Rough figures, taken from calculations and perturbed at random.

Density functional theory with approximate hybrid DFT (HSE06) puts the segregation energy (from the interior of Si) for Cu as an interstitial at the interface of Si0.75Ge0.25 on Si(001) (1.69×10¹⁴ per cm²) (remark: the alloy is an ordered stand-in) at -0.05 eV.
Based on approximate DFT (r2SCAN), the segregation energy (from the interior of Si0.75Ge0.25) for Sn_Ge or Sn_Si at the interface between Si and the Si0.75Ge0.25(001) substrate (1.66×10¹⁴ atoms/cm²) (remark: the alloy is an ordered stand-in) is estimated at about 0.01 eV.
Note on interstitial Cl at the AlN/GaN(0001) interface (2.85×10¹⁴ atoms/cm²): segregation energy (from the interior of GaN) with approximate hybrid DFT (HSE06) is -0.19 eV.
The predicted segregation energy (from the interior of GaAs) for Te in place of As or P at the interface of In0.5Ga0.5P on GaAs(001) (1.56×10¹⁴ per cm²), using approximate DFT (r2SCAN), is 0.0 eV.
The segregation energy (from the interior of Si) obtained with approximate DFT (r2SCAN) for substitutional C on Ge or Si sites at the Si0.75Ge0.25/Si(110) interface (0.6×10¹⁴ atoms/cm²) (remark: the alloy is an ordered stand-in) is about -0.09 eV.
Going by approximate DFT (r2SCAN), the segregation energy (from the interior of Al0.5Ga0.5As) for interstitial H at the Al0.5Ga0.5As/GaAs(001) interface (1.56×10¹⁴ atoms/cm²) should be about 0.06 eV.
